Compound, Functional, Schottky barrier Φn [eV]
Fe(110) on Sn-ended SrSnO3(010) (orthorhombic perovskite structure), ML-r2SCAN+rVV10 with HSE06 band edges, 0.6
interface between V (110) and scheelite-type SrMoO4 (112), ML-r2SCAN+rVV10 with HSE06 band edges, 0.7
interface between Mo (110) and fluorite-type SrF2 (110), ML-r2SCAN+rVV10 with HSE06 band edges, 3.0
interface between Pd (001) and ZrO2-ended cubic perovskite-type BaZrO3 (001), ML-r2SCAN+rVV10 with HSE06 band edges, 2.3
interface between Mo (110) and spinel-type ZnAl2O4 (001), ML-r2SCAN+rVV10 with HSE06 band edges, 2.2
interface between Sn (100) and orthorhombic perovskite-type LaInO3 (010), ML-r2SCAN+rVV10 with HSE06 band edges, 1.6
Rh(111) on La2SiO5(100) (X1 oxyorthosilicate structure), ML-r2SCAN+rVV10 with HSE06 band edges, 3.2
interface between Cu3Au (111) and Ca-ended orthorhombic perovskite-type CaTiO3 (010), ML-r2SCAN+rVV10 with HSE06 band edges, 1.3
interface between CuZn (110) and BaO-ended cubic perovskite-type BaTiO3 (001), ML-r2SCAN+rVV10 with HSE06 band edges, 1.5
interface between CuPd (110) and rock salt-type LiF (001), ML-r2SCAN+rVV10 with HSE06 band edges, 6.4
interface between Au (001) and GeO2 (101) (rutile type), ML-r2SCAN+rVV10 with HSE06 band edges, 0.6
interface between Ti (0001) and SiO2 (110) (rutile type), ML-r2SCAN+rVV10 with HSE06 band edges, 3.3
interface between Cd (0001) and Zr-ended orthorhombic perovskite-type SrZrO3 (101), ML-r2SCAN+rVV10 with HSE06 band edges, 1.8
interface between TiAl (101) and Ga2O3 (010) (β-gallia type), ML-r2SCAN+rVV10 with HSE06 band edges, 0.4
interface between Co (0001) and Sr-ended orthorhombic perovskite-type SrZrO3 (010), ML-r2SCAN+rVV10 with HSE06 band edges, 1.8
interface between Al3Sc (111) and Ca-ended orthorhombic perovskite-type CaZrO3 (010), ML-r2SCAN+rVV10 with HSE06 band edges, 1.2